Properties predicted by machine learning for materials that may not exist.

ML-r2SCAN gives amorphous Ti55Ta32Mo5W8 (remark: a learned potential made the glass) a mean nearest-neighbour bond distance of 2.917 Å.